Estimated by a model fitted to DFT

Compound & Space group & System & Method & Binding energy (positive if they attract) (Ni_Hf(0) + Te_O(+2) → Ni_Hf–Te_O(+2)) [eV] \\
\hline
monoclinic HfO2 & P21/c & Ni on Hf's site next to Te on O's site & ML-estimated HSE06 & 3.91 \\